Predictions of a model fitted to DFT for possibly hypothetical materials

amorphous Al46Si24La19Y11 oxide was studied in ML-DFT-r2SCAN (remark: a learned potential made the glass), where its formation energy equals -3.3 eV/atom.
amorphous (SiO2)0.74(MgO)0.26 was studied in ML-DFT-r2SCAN (remark: a learned potential made the glass), where its formation energy equals -2.9 eV/atom.
amorphous Al50Si40Sr10 oxynitride with 37% N was studied in ML-DFT-r2SCAN (remark: a learned potential made the glass), where its formation energy equals -2.3 eV/atom.
Within ML-DFT-r2SCAN, amorphous (Al2O3)0.282(SiO2)0.5(ZrO2)0.218 (remark: a learned potential made the glass) is found to have a formation energy of -3.1 eV/atom.
amorphous Si$_{17.4}$Sr$_{14.7}$Ta$_{6.6}$O$_{52.8}$N$_{8.6}$ was studied in ML-DFT-r2SCAN (remark: a learned potential made the glass), where its formation energy equals -2.8 eV/atom.
Within ML-r2SCAN+D3, amorphous Ga31Si29Se9S31 (remark: a learned potential made the glass) is found to have a formation energy of -0.4 eV/atom.
Within ML-r2SCAN+D3, amorphous Ge18Se35S47 (remark: a learned potential made the glass) is found to have a formation energy of -0.1 eV/atom.
Within ML-DFT-r2SCAN, amorphous Y44Si42Ta8Al6 oxide (remark: a learned potential made the glass) is found to have a formation energy of -3.3 eV/atom.
amorphous (SiO2)0.883(La2O3)0.117 was studied in ML-DFT-r2SCAN (remark: a learned potential made the glass), where its formation energy equals -3.1 eV/atom.
Within ML-r2SCAN+D3, amorphous Ge13As12Se75 (remark: a learned potential made the glass) is found to have a formation energy of -0.1 eV/atom.
amorphous Al38Pr27Ta21Y14 oxide was studied in ML-DFT-r2SCAN (remark: a learned potential made the glass), where its formation energy equals -3.3 eV/atom.
amorphous (Al2O3)0.779(Ta2O5)0.144(SiO2)0.077 was studied in ML-DFT-r2SCAN (remark: a learned potential made the glass), where its formation energy equals -3.1 eV/atom.